Machine-learning estimates, not calculations

[surrogate HSE06] 4H-SiC, nearest-neighbor pair of an extra, interstitial Na atom and a V_C vacancy: binding energy for E_F pinned at the conduction band's bottom = 2.5 eV
[surrogate HSE06] monoclinic HfO2, Ba on Hf's site next to interstitial C (remark: shallow levels aren't counted): position of the -1/-2 level above the VBM = 3.51 eV